* B0.7Mg0.3O0.79N0.37 glass: ML-r2SCAN with HSE06's shift (remark: a learned potential made the glass; this method failed a lab check) estimated Tauc gap 5.37 eV
* Ti50In28Te22 glass: ML-r2SCAN+rVV10 (remark: a learned potential made the glass) density 5.98 g/cm³
* interface of Zn0.0625Cd0.9375Se with Zn0.3125Cd0.1875Mg0.5Se on a (001) In0.25Ga0.75As substrate: ML-HSE06 + SOC (remark: this method failed a lab check) hole barrier from the first layer into the second 0.49 eV
* BaSr2Ca2Cu9Ag5 (space group R-3m): ML-r²SCAN plasma frequency 4.19 eV